# Neural-network predictions (not calculations)

[ML-r2SCAN meta-GGA] Ni₂MnAu₃C₄ (P4̄m2, no. 115), one manganese and one gold atom with their lattice sites swapped, charge: 0: energy to exchange two nearby atoms = 0.64 eV
[ML-r2SCAN meta-GGA] Al(Ta) alloy at 900 K: free energy of segregation to grain boundaries = -0.30 eV
[ML-TASK] CaNb₂Se₂O₁₀ (P3m1, no. 156): predicted band gap = 3.48 eV
[ML-r2SCAN+rVV10] Pnma Ni2Si(101) on Fm-3m TiC(100) (remark: this method failed a lab check): work of separation = 3.13 J/m²
[ML-r2SCAN+rVV10] amorphous Al72Si28 oxynitride with 27% N (remark: a learned potential made the glass): Young's modulus = 166 GPa
[ML-HSE06 hybrid DFT] Pr₂MoB₂O₉ (P1̄, no. 2) (remark: 4f levels left out): predicted band gap = 4.73 eV
[ML-r2SCAN with HSE06's shift] melt-quenched amorphous ZrCaON (23 at.% Zr, 22.1 at.% Ca, 28.6 at.% O and 26.4 at.% N) (remark: a learned potential made the glass; this method failed a lab check): predicted Tauc gap = 3.10 eV
[an ML model of the study of adsorption in HSE06 (starting from r2SCAN's structures)] Ti₃ZnB₄(0001) slab (P6̄m2, no. 187): adsorption energy of CO by HSE06 = -3.45 eV
[ML-r2SCAN meta-GGA] Bi₂AuGe₂Ga (Cm, no. 8): plasma frequency = 3.91 eV
[ML-r2SCAN meta-GGA] B₂Pd₁₅N₃O₅ (C2/m, no. 12): resistivity at 300 K = 73 μΩ cm
[an ML model of a learned potential] melt-quenched amorphous yttrium aluminum silicon oxide (Al/(Y+Al+Si) = 0.36, Si/(Y+Al+Si) = 0.24): density = 3.78 g/cm³
[ML-r2SCAN+U] Ta₃Cu₉Mo₄O₂₃ (P6₃mc, no. 186): bulk modulus = 127 GPa
[ML-r2SCAN meta-GGA] Hf₂Zr₁₀Ti₃CuPd₃ (P4/mmm, no. 123): plasma frequency = 2.97 eV
[ML-r2SCAN meta-GGA] La₉ScSn₂ (P4/mmm, no. 123): resistivity at 300 K = 125 μΩ cm
[ML-r2SCAN+rVV10 with HSE06 band edges] potassium niobate (010) [Amm2]/carbon (110) [Fd3̄m]: valence offset (film less substrate) = -1.78 eV
[ML-r2SCAN, quasi-harmonic to first order] CaPtO₃ (R3̄, no. 148): mean linear thermal expansion at 300 K by r2SCAN = 5.4 10⁻⁶/K